Approximate values: calculated results with some random noise added.

The entry for the O impurity in Ag at T = 850 K records the approximate r2SCAN strongest segregation energy as -0.8 eV.
For a system consisting of the K impurity in Ta at T = 800 K, the approximate r2SCAN strongest segregation energy is -2.20 eV.
For the Cd impurity in Au at T = 850 K, approximate r2SCAN gives the strongest segregation energy as about -0.20 eV.
For the Ga impurity in Ni at T = 450 K, approximate r2SCAN gives the strongest segregation energy as about -0.50 eV.
In approximate r2SCAN, the strongest segregation energy associated with the Ba impurity in Mo at T = 650 K is about -3.07 eV.
With approximate r2SCAN, the strongest segregation energy for the F impurity in Al at T = 800 K is about -0.7 eV.
With exchange and correlation described by approximate r2SCAN, the strongest segregation energy for the As impurity in Ag at T = 400 K is about -0.4 eV.
Here the strongest segregation energy for Zn in Pd at 900 K is given by approximate r2SCAN as about -0.19 eV.
Approximate r2SCAN puts the strongest segregation energy for In in Co at 800 K at about -1.65 eV.
This section concerns the Mg impurity in Rh at T = 600 K, whose strongest segregation energy in approximate r2SCAN is -0.4 eV.
According to approximate r2SCAN, the strongest segregation energy for the Al impurity in Au at T = 700 K equals about -0.20 eV.
For the Os impurity in Ta at T = 700 K, the approximate r2SCAN strongest segregation energy is about -0.02 eV.
For the P impurity in Pt at T = 800 K, the strongest segregation energy expected from approximate r2SCAN is -1.95 eV.
According to approximate r2SCAN, the strongest segregation energy for the Sb impurity in Au at T = 600 K equals about -0.5 eV.
Checked the approximate r2SCAN strongest segregation energy for Cd in Ir at 550 K and got about -1.59 eV.
At the approximate r2SCAN level, the strongest segregation energy for the W impurity in Co at T = 800 K is about -0.2 eV.
